These calculated values have been blurred a little, so none is exact

[approximate HSE06] monoclinic HfO2, Al replacing a Hf atom paired with substitutional Ca on the Hf sublattice: complex binding energy with E_F at mid-gap = 0 eV